iron(110)/B-ended zirconium diboride (0001) (aluminium diboride type) stack by ML-r²SCAN+rVV10 (remark: this method failed a lab check) -> separation work 5.67 J m⁻²
copper(111)/Si-ended ruthenium monosilicide (111) (caesium chloride type) stack by ML-r²SCAN+rVV10 (remark: this method failed a lab check) -> separation work 2.96 J m⁻²
calcium(111)/lanthanum indate (001) (orthorhombic perovskite type) stack by ML-r²SCAN+rVV10 (remark: this method failed a lab check) -> separation work 2.37 J m⁻²
silver(001)/magnesium aluminate (001) (spinel type) stack by ML-r²SCAN+rVV10 (remark: this method failed a lab check) -> separation work 0.66 J m⁻²
lanthanum(111)/zinc tungstate (010) (wolframite type) stack by ML-r²SCAN+rVV10 (remark: this method failed a lab check) -> separation work 2.10 J m⁻²
Ta(110) on N-ended MoN(11−20) (δ-MoN structure) by ML-r²SCAN+rVV10 (remark: this method failed a lab check) -> separation work 4.47 J m⁻²
K(110) on SiO2(101) (α-cristobalite structure) by ML-r²SCAN+rVV10 (remark: this method failed a lab check) -> separation work 0.22 J m⁻²
W(110) on Sr-ended SrSnO3(010) (orthorhombic perovskite structure) by ML-r²SCAN+rVV10 (remark: this method failed a lab check) -> separation work 1.22 J m⁻²
beryllium(0001)/strontium molybdate (001) (scheelite type) stack by ML-r²SCAN+rVV10 (remark: this method failed a lab check) -> separation work 0.67 J m⁻²
ruthenium(0001)/nickel germanide (210) (MnP type) stack by ML-r²SCAN+rVV10 (remark: this method failed a lab check) -> separation work 3.40 J m⁻²
nickel monoaluminide (110)/lithium chloride (001) (rock salt type) stack by ML-r²SCAN+rVV10 (remark: this method failed a lab check) -> separation work 0.25 J m⁻²
nickel monoaluminide (110)/TiO2-ended strontium titanate (001) (cubic perovskite type) stack by ML-r²SCAN+rVV10 (remark: this method failed a lab check) -> separation work 1.30 J m⁻²
Ni(001) on B-ended ZrB2(0001) (aluminium diboride structure) by ML-r²SCAN+rVV10 (remark: this method failed a lab check) -> separation work 5.64 J m⁻²
K(110) on Li2CO3(001) (zabuyelite structure) by ML-r²SCAN+rVV10 (remark: this method failed a lab check) -> separation work 0.19 J m⁻²
lithium(110)/scandium disilicate (110) (thortveitite type) stack by ML-r²SCAN+rVV10 (remark: this method failed a lab check) -> separation work 1.00 J m⁻²
platinum(001)/dimolybdenum boride (101) (CuAl2 type) stack by ML-r²SCAN+rVV10 (remark: this method failed a lab check) -> separation work 5.25 J m⁻²
lanthanum(111)/YLF(101) (scheelite type) stack by ML-r²SCAN+rVV10 (remark: this method failed a lab check) -> separation work 0.72 J m⁻²
CuPd(110)/Ti-ended Ti2GaC(0001) (211 MAX type) stack by ML-r²SCAN+rVV10 (remark: this method failed a lab check) -> separation work 4.88 J m⁻²
Cu3Au(111)/molybdenum monocarbide (10−10) (tungsten carbide type) stack by ML-r²SCAN+rVV10 (remark: this method failed a lab check) -> separation work 3.25 J m⁻²
Ag(001) on Ta2Si(101) (CuAl2 structure) by ML-r²SCAN+rVV10 (remark: this method failed a lab check) -> separation work 2.68 J m⁻²
Sb(0001) on NiSi(210) (MnP structure) by ML-r²SCAN+rVV10 (remark: this method failed a lab check) -> separation work 1.09 J m⁻²
palladium(001)/tantalum nitride (001) (rock salt structure) stack by ML-r²SCAN+rVV10 (remark: this method failed a lab check) -> separation work 3.72 J m⁻²
vanadium(110)/titanium disilicide (001) (C54 structure) stack by ML-r²SCAN+rVV10 (remark: this method failed a lab check) -> separation work 4.70 J m⁻²
iridium(111)/ruthenium dioxide (100) (rutile type) stack by ML-r²SCAN+rVV10 (remark: this method failed a lab check) -> separation work 2.15 J m⁻²